Machine-learning estimates, not calculations

1. I4/mmm MoSi2(001) on top of Fm-3m Th(111): surrogate r2SCAN+rVV10 W_sep 3.54 J m-2
2. P63/mmc Zr2InN(0001) on top of P63/mmc V2AlC(0001): surrogate r2SCAN+rVV10 W_sep 4.53 J m-2
3. Ca(111)/Li3PO4(110) (lithiophosphate structure): surrogate r2SCAN+rVV10 (remark: this method failed a lab check: a work of adhesion's change between two substrates) W_sep 0.48 J m-2
4. Pm-3m LaPb3(110) on top of P63/mmc Ru(0001): surrogate r2SCAN+rVV10 W_sep 2.59 J m-2
5. Cmcm TaB(010) on Pnnm Zr2Se(010): surrogate r2SCAN+rVV10 W_sep 3.95 J m-2
6. P4/mmm CuAu(001) on top of R-3m GeSb2Te4(0001): surrogate r2SCAN+rVV10 (remark: this method failed a lab check: work of separation) W_sep 1.39 J m-2
7. Pbcn W2C(010) on Pmmn Cu3Al(100): surrogate r2SCAN+rVV10 W_sep 4.02 J m-2
8. P63/mmc Sr(0001) on R-3m Bi2Te3(0001): surrogate r2SCAN+rVV10 (remark: this method failed a lab check: work of separation) W_sep 1.36 J m-2